Ag6InZn [P4/mmm] | ML-r²SCAN | estimated band gap: 0.0 eV
36.1Nb2O5-63.9TiO2 glass (mol%) | ML-r2SCAN+rVV10 (remark: a learned potential made the glass) | Young's modulus: 89 GPa
interface between Pb(111) and LiTaO3(11−20) | ML-r2SCAN+rVV10 (remark: this method failed a lab check) | work of separation: 0.4 J/m²
K in W at 450 K | ML-r²SCAN | free energy of segregation to grain boundaries: -2.7 eV
Ga2GeP4Zn [Pmn21] | ML-HSE06 with spin-orbit coupling where it matters, over all directions | electron effective mass: 0.4 electron masses
Li2Sb(AsF6)F6 [P6322] | ML-r2SCAN and r2SCAN+rVV10 | electronic permittivity: 2.0
C4Hf6MgN4Sr(10-10) [P3m1] | ML-r²SCAN | surface energy: 2.0 J/m²
Ti3RuB5 [P-3m1] | ML-r²SCAN | formation energy: -1.0 eV per atom
Si0.96Ca0.04O1.021N0.626 glass | ML-r2SCAN with HSE06's shift (remark: a learned potential made the glass; this method failed a lab check) | estimated Tauc gap: 5.3 eV
MnO6Te2 [P21/c] | ML-r²SCAN | bulk modulus: 43 GPa
Na4U3HfN8 [R-3m] | ML-r²SCAN | hole mass: 30 m_e
P6222 NbGe2(0001) on Fm-3m TbN(100) | ML-r2SCAN+rVV10 (remark: this method failed a lab check) | work of separation: 1.7 J/m²
Ga2Ge3Yb [Cmc21] | ML-r²SCAN (remark: without LO-TO splitting) | highest zone-center phonon: 254 cm⁻¹
Cu(111)/Bi2Se3 monolayer | ML-r2SCAN+rVV10 | unrelaxed work of separation: 1.1 J/m²
MgO11Sb4 [P6322] | ML-HSE06 | electronic permittivity: 3.7
Ge26Sb22Te52 glass | ML-r2SCAN+rVV10 (remark: a learned potential made the glass) | Young's modulus: 25 GPa
Hg3CdIn2O4(BO3)2 [Pbam], (101) surface | ML-r²SCAN | surface energy: 0.7 J/m²
O13Pr4Rb4Re2Se3 [P4] | ML-HSE06 (remark: 4f levels left out) | estimated band gap: 2.1 eV
AgMnNi [Cmcm] | ML-r²SCAN | plasma frequency: 4.8 eV
Ce2O12W3 [C2/c] | ML-r2SCAN+U (remark: without LO-TO splitting) | highest zone-center phonon: 959 cm⁻¹
Hf2Nb2C3 [R-3m] | ML-r²SCAN | shear modulus: 156 GPa
Ge29S23Te48 glass | ML-r²SCAN (remark: a learned potential made the glass) | static dielectric constant: 17
interface between Pd(111) and K-terminated KMgF3(001) | ML-r2SCAN+rVV10 with HSE06 band edges | electron barrier: 5.9 eV
ZrGeO4(001)/InP(110) heterostructure | ML-r2SCAN+rVV10 with HSE06 band edges | valence offset (film less substrate): -3.2 eV
Ba8Os2Rh [C2/m] | ML-r2SCAN+rVV10 | estimated band gap: 0.0 eV
BaLi3MnN3 [R-3] | ML-r²SCAN | static dielectric constant: 16
HgIn4P4S [R3m], F on S's site | ML-HSE06 (remark: further charges may be stable) | transition level above valence band (+1/0): 1.1 eV
PbZrxTi1−xO3 (x = 0.25)/SrHfxSn1−xO3 (x = 0.75) interface, (001) orientation, at the in-plane lattice constant of NdScO3 | an ML model of a dielectric-dependent hybrid + SOC (remark: this method failed a lab check) | hole barrier from the first layer into the second: 1.6 eV
WZn3 [Pmmn] | ML-r2SCAN+rVV10 | bulk modulus: 164 GPa
4H-SiC covered by a-Tb0.9Ta0.1O1.37N0.15 | ML-r2SCAN with hybrid band edges (remark: a learned potential made the glass; this method failed a lab check; 4f levels left out) | electron barrier: 0.0 eV
Fe [Im-3m], dilute Y solute | ML-r²SCAN | heat of solution from its element: 2.4 eV
BiGe2HfO8 [I-4m2], point defect Vac_Hf (q = 0), in the hafnium-rich limit | ML-r²SCAN | formation energy: 14.4 eV